These calculated values have been blurred a little, so none is exact

* Hf0.5Zr0.5O2 in hafnia's polar orthorhombic form, with Hf and Zr in alternate (001) planes, Al on Hf's site next to W on Hf's site: approximate HSE06 CBM-referenced depth of ε(-1/-2) 1.23 eV
* sapphire (Al2O3), nearest-neighbor pair of Mg in place of one Al atom and a C_Al substitution: approximate HSE06 distance of the +3/+2 level below the conduction band 8.02 eV
* monoclinic HfO2, nearest-neighbor pair of Sn at a Hf site and Lu replacing a Hf atom: approximate HSE06 charge transition level (0/-1) below the conduction band minimum 5.47 eV
* beta-Ga2O3, F on the O sublattice paired with one S atom in place of a host O atom at nearest-neighbour distance: approximate HSE06 +3/+1 thermodynamic level below the CBM 2.95 eV